## C₄H₁₀CdCl₄F₆N₂ (C2/c)
ML-r2SCAN+rVV10 results
F_vib(600 K): 73 meV per atom